Estimates from a network trained on simulations for materials that may not exist (not simulated directly):

ML-r2SCAN+rVV10 gives P63mc ZnO(11-20) on Pm-3m HfRu(110) (remark: this method failed a lab check) a separation work of 3.0 J/m2. ML-r2SCAN+rVV10 gives tetragonal Sr₄As₂O(001) with an orthorhombic Co₂Si(001) overlayer (remark: this method failed a lab check) a separation work of 1.5 J/m2. ML-r2SCAN+rVV10 predicts that P42/mnm TiO2(110) on R-3m YOF(01-12) (remark: this method failed a lab check) has a separation work of 1.0 J/m2. ML-r2SCAN+rVV10 predicts that trigonal Ba₃MgNb₂O₉(011̄1) with a monoclinic TaSb₂(101̄) overlayer (remark: this method failed a lab check) has a separation work of 0.6 J/m2. ML-r2SCAN+rVV10 gives tetragonal LaOF(100) with a monoclinic HfO₂(101̄) overlayer (remark: this method failed a lab check) a separation work of 1.9 J/m2. ML-r2SCAN+rVV10 predicts that P-62m Pd2Si(11-21) on P63mc ZnO(10-10) (remark: this method failed a lab check) has a separation work of 1.8 J/m2. ML-r2SCAN+rVV10 predicts that cubic Ge(100) with a hexagonal ScB₂(112̄0) overlayer (remark: this method failed a lab check) has a separation work of 2.5 J/m2. ML-r2SCAN+rVV10 gives Fd-3m LaMg2(100) on Fd-3m La2Hf2O7(110) (remark: this method failed a lab check) a separation work of 1.0 J/m2. ML-r2SCAN+rVV10 predicts that tetragonal ZnGa₂Se₄(100) with a cubic InP(111)B overlayer (remark: this method failed a lab check) has a separation work of 1.5 J/m2. ML-r2SCAN+rVV10 gives tetragonal AlInAs₂(001) [zincblende (100)] with an orthorhombic Na₂S₅(011) overlayer (remark: this method failed a lab check) a separation work of 0.4 J/m2. ML-r2SCAN+rVV10 predicts that R-3m Sr3V2O8(01-15) on Pnma MgB4(100) (remark: this method failed a lab check) has a separation work of 1.1 J/m2. ML-r2SCAN+rVV10 gives Pm-3m PbTiO3(100) on Fm-3m AgCl(100) (remark: this method failed a lab check) a separation work of 1.0 J/m2. ML-r2SCAN+rVV10 predicts that Cmc21 Bi2GeO5(100) on I-42d ZnSiAs2(110), fit 2 (remark: this method failed a lab check) has a separation work of 1.5 J/m2. ML-r2SCAN+rVV10 predicts that trigonal Se(101̄0) with a hexagonal NbB₂(0001) overlayer (remark: this method failed a lab check) has a separation work of 4.1 J/m2. ML-r2SCAN+rVV10 predicts that Fm-3m TiC(100) on P63/mmc TiSe(10-10) (remark: this method failed a lab check) has a separation work of 1.1 J/m2. ML-r2SCAN+rVV10 predicts that orthorhombic CsS(011) with a monoclinic As₂Te₃(201) overlayer (remark: this method failed a lab check) has a separation work of 0.2 J/m2. ML-r2SCAN+rVV10 gives orthorhombic PdSi(011) with a tetragonal Ta₅Ge₃(110) overlayer (remark: this method failed a lab check) a separation work of 3.6 J/m2. ML-r2SCAN+rVV10 predicts that orthorhombic BaCu₄S₃(011) with a hexagonal MgTe(112̄0) overlayer (remark: this method failed a lab check) has a separation work of 0.6 J/m2. ML-r2SCAN+rVV10 predicts that P4/mmm CoPt(001) on F-43m GaP(100) (remark: this method failed a lab check) has a separation work of 3.3 J/m2. ML-r2SCAN+rVV10 gives P42/mnm TaO2(100) on Fd-3m Ge(111) (remark: this method failed a lab check) a separation work of 1.2 J/m2. ML-r2SCAN+rVV10 gives GaSe(0001) [P6̄m2] with a tetragonal MoO₂(001) overlayer (remark: this method failed a lab check) a separation work of 0.4 J/m2. ML-r2SCAN+rVV10 gives TiSi₂(111) [Fddd] with a cubic MnS(100) overlayer (remark: this method failed a lab check) a separation work of 0.8 J/m2. ML-r2SCAN+rVV10 predicts that R-3m CdCl2(0001) on Pm-3m KMgF3(100) (remark: this method failed a lab check) has a separation work of 0.2 J/m2. ML-r2SCAN+rVV10 gives orthorhombic In₄Se₃(100) with an orthorhombic CsS(101) overlayer, fit 2 (remark: this method failed a lab check) a separation work of 0.4 J/m2. ML-r2SCAN+rVV10 gives orthorhombic AlTaO₄(010) with a cubic LuPd(110) overlayer (remark: this method failed a lab check) a separation work of 1.9 J/m2. ML-r2SCAN+rVV10 predicts that hexagonal Al₅C₃N(0001) with a tetragonal TiAl(101) overlayer (remark: this method failed a lab check) has a separation work of 1.5 J/m2. ML-r2SCAN+rVV10 predicts that cubic Th₃Sb₄(110) with a hexagonal YCu₅(101̄0) overlayer (remark: this method failed a lab check) has a separation work of 2.2 J/m2. ML-r2SCAN+rVV10 gives monoclinic Cu₆Sn₅(100) with a cubic PbF₂(111) overlayer (remark: this method failed a lab check) a separation work of 0.6 J/m2. ML-r2SCAN+rVV10 gives rhombohedral KDyS₂(101̄4) with a hexagonal MoTe₂(0001) overlayer (remark: this method failed a lab check) a separation work of 0.3 J/m2. ML-r2SCAN+rVV10 gives Fm-3m Pt(111) on R-3 NiTiO3(0001) (remark: this method failed a lab check) a separation work of 1.5 J/m2. ML-r2SCAN+rVV10 predicts that cubic Cu(110) with a tetragonal Pt₃Ge(101) overlayer (remark: this method failed a lab check) has a separation work of 3.4 J/m2. ML-r2SCAN+rVV10 gives cubic La₂Zr₂O₇(110) with a cubic NbFeSb(110) overlayer (remark: this method failed a lab check) a separation work of 1.0 J/m2.